{"formula": "amorphous Nb79Si21 oxynitride with 47% N", "xc": "ML-r2SCAN+rVV10", "remark": "a learned potential made the glass", "Young's modulus [GPa]": 124}
{"formula": "Ga2Se3", "sg": "No. 9", "case": "C_Se center", "xc": "an ML model of the study of a defect (r2SCAN, against HSE06's band edges)", "remark": "further charges may be stable", "defect's formation energy in mid-gap, under the growth that favours it [eV]": 3.00}
{"formula": "BaMg5O6", "sg": "No. 85", "xc": "ML-DFT-HSE06", "estimated band gap [eV]": 4.55}
{"formula": "Ba30Hf3O40Th2", "sg": "No. 14", "xc": "ML-DFT-r2SCAN", "electronic permittivity": 3.80}
{"formula": "Ti2VCr3Cu10O16", "sg": "C2/m", "xc": "ML-r2SCAN+U", "remark": "without LO-TO splitting", "highest zone-center phonon [cm-1]": 735}
{"formula": "Ba3Nb2O18P4", "sg": "No. 2", "case": "H_i center", "xc": "ML-r2SCAN with HSE06 band edges", "remark": "further charges may be stable", "transition level above valence band (0/-1) [eV]": 4.50}
{"formula": "Ag4Cu4Ga8OTe15", "sg": "No. 1", "xc": "ML-HSEsol", "estimated band gap [eV]": 1.11}
{"formula": "a-Zn0.59Zr0.41O1.41", "xc": "ML-r2SCAN+rVV10", "remark": "a learned potential made the glass", "formation energy [eV/atom]": -2.62}
{"formula": "F7FeNa2Ni", "sg": "No. 74", "case": "(011) face, from the bulk band edges", "xc": "ML-DFT-HSE06", "ionization potential [eV]": 7.84}
{"formula": "Mo7O4Si8TiTlY7", "sg": "No. 42", "xc": "ML-DFT-r2SCAN", "estimated band gap [eV]": 0.00}
{"formula": "crystalline AlMo/a-HfSiO4 interface", "xc": "ML-DFT-r2SCAN", "remark": "a learned potential made the glass", "unrelaxed work of separation [J/m²]": 1.48}
{"formula": "GaN5Ti3", "sg": "No. 9", "case": "absolute temperature 300 K", "xc": "ML-DFT-r2SCAN", "isotopically pure lattice thermal conductivity [W/(m K)]": 8.3}